Properties predicted by machine learning for real and hypothetical materials (not calculations).

[ML-r2SCAN+rVV10] rhombohedral EuHfBi2 [R-3m, rhombohedral]: predicted energy band gap = 0.00 eV
[ML-r²SCAN] monoclinic SbO(VO4) [Cc, monoclinic]: optical permittivity ε_opt = 4.17
[ML-r²SCAN] Rh, dilute limit of Hf doping: dissolution energy from the elemental solute = -2.62 eV
[ML-r²SCAN] hexagonal LaRh4Ga6 [P63/mmc, hexagonal]: bare plasma frequency ω_pl = 3.96 eV
[ML-r²SCAN] ZnZr15Al4 [P4/mmm], (115) surface: energy of adsorption of H2O (r²SCAN meta-GGA) = -1.16 eV
[ML-r2SCAN+rVV10 with HSE06 band edges] tetragonal MgCdSn2As4 [I-4, tetragonal], Al_Mg defect, under the most favorable growth conditions for the defect (remark: further charges may be stable): midgap formation energy = -0.05 eV
[ML-r2SCAN+D4] orthorhombic MgTe [Pnma, orthorhombic], (100) surface: ionization potential = 5.87 eV
[ML-r2SCAN+rVV10 with HSE06 band edges] Cs2PtCl6 (111)/PtS2 (0001) heterostructure: valence band offset of Cs2PtCl6 with respect to PtS2 = -1.68 eV